Task: estimate the ML-r2SCAN result for PtS₂ in #164.
Answer: ε_∞ (r2SCAN) 15.4